Surrogate-model predictions (not simulated directly):

Q: What does ML-r2SCAN meta-GGA give for melt-quenched amorphous Si0.87Ba0.13OxNy (N/(N+O) = 0.77) (remark: a learned potential made the glass)?
A: The static relative permittivity εr is 9.

Task: estimate the ML-r²SCAN+rVV10 with HSE06 band edges result for the In2O3(11−20) (corundum structure)/Rh(001) interface.
Answer: Ec − EF at the interface -0.2 eV

Q: What does ML-r2SCAN meta-GGA give for a-Al2O3 with a NbSi3 overlayer (remark: a learned potential made the glass; this method failed a lab check)?
A: The WF_eff is 4.1 eV.

Task: estimate the ML-r²SCAN+U result for VMoO5F (P-1, No. 2).
Answer: average electron effective mass 1.5 m_e

Task: estimate the ML-r2SCAN meta-GGA result for a-HfO2 with an As3Cu overlayer (remark: a learned potential made the glass).
Answer: W_sep (unrelaxed) 0.7 J m⁻²

Task: estimate the ML-r²SCAN with HSE06 band edges result for AlN(0001) covered by Hf2Ga (remark: this method failed a lab check).
Answer: Ec − EF at the interface 2.5 eV

Task: estimate the ML-r²SCAN+rVV10 result for La6PbS5 (C2/m, No. 12).
Answer: Drude plasma energy ħΩ_p 3.4 eV

Task: estimate the ML model of the study of a defect (r²SCAN+rVV10, against HSE06's band edges) result for an interstitial lithium atom in Ga4SnSb2Te (I-42m, No. 121) (remark: further charges may be stable).
Answer: ΔHf of the defect at EF = E_VBM + Eg/2 in its most favorable growth limit 0.6 eV

Q: What does ML-r²SCAN with hybrid band edges give for amorphous Mg0.9P0.1O1.15 on InAlAs2 (remark: a learned potential made the glass; this method failed a lab check)?
A: The ΔEc (Mg0.9P0.1O1.15 relative to InAlAs2) is 1.7 eV.

Task: estimate the ML-r2SCAN meta-GGA result for melt-quenched amorphous Ga28S21Sb23Te28 (remark: a learned potential made the glass).
Answer: static relative permittivity εr 23

Q: What does ML-r2SCAN meta-GGA give for Rb2Tl3NpO6 (C2/m, No. 12)?
A: The hole eff. mass is 1.3 m_e.

Task: estimate the ML-HSE06 hybrid DFT result for RaCoOsO6 (P312).
Answer: ΔHf -1.5 eV atom⁻¹

Task: estimate the ML-HSE06 with spin–orbit coupling result for the Cd0.3125Zn0.6875Se/Mg0.4375Hg0.5625S heterojunction, strained to Zn0.875Cd0.125Se (001) (remark: this method failed a lab check).
Answer: valence band offset of Zn0.6875Cd0.3125Se with respect to Hg0.5625Mg0.4375S 0.5 eV

Task: estimate the ML-r²SCAN+rVV10 result for melt-quenched amorphous Nb0.67Si0.17Ti0.16O2.335 (remark: a learned potential made the glass).
Answer: formation energy -2.9 eV atom⁻¹

Q: What does ML-GGA-PBEsol give for Pr2TaB6 (Cmmm, No. 65)?
A: The G is 144 GPa.

Task: estimate the ML-HSE06 with spin–orbit coupling result for the Hg0.4375Zn0.5625S0.5Se0.5/InSb0.3125P0.6875 heterojunction, strained to Si0.125Ge0.875 (001) (remark: this method failed a lab check).
Answer: valence band offset of Hg0.4375Zn0.5625S0.5Se0.5 with respect to InP0.6875Sb0.3125 -1.2 eV

Task: estimate the ML-r²SCAN with HSE06 band edges result for La vacancy in LaPa7O19 (P-6c2) (in the growth that favours it most) (remark: further charges may be stable).
Answer: E_form (EF at midgap) 2.2 eV

Task: estimate the ML-r²SCAN+rVV10 result for Fm-3m Ag(111) on I-42d CuBS2(101) (remark: this method failed a lab check).
Answer: W_sep 1.2 J m⁻²

Task: estimate the ML-r2SCAN meta-GGA result for the (152) surface of YWFe11 (Imm2).
Answer: vacuum work function 3.9 eV

Q: What does ML-r²SCAN+rVV10 give for Hf3NbSe8 (R-3m, No. 166)?
A: The predicted band-gap energy is 0.0 eV.

Q: What does ML-r²SCAN+U give for NaCoF4 (P2_1/c, No. 14)?
A: The ΔHf is -2.5 eV atom⁻¹.

Q: What does ML-r²SCAN+U give for Sr3YbCo2O8 (P-3m1, No. 164)?
A: The bulk elastic modulus is 101 GPa.

Task: estimate the ML-r2SCAN meta-GGA result for Pt8Ni2S (Immm, No. 71).
Answer: predicted band-gap energy 0.0 eV

Q: What does ML-r2SCAN meta-GGA give for a (01-12)-oriented surface of BeAl2Ta2O9 (R-3c, No. 167)?
A: The E_vac − E_VBM is 7.6 eV.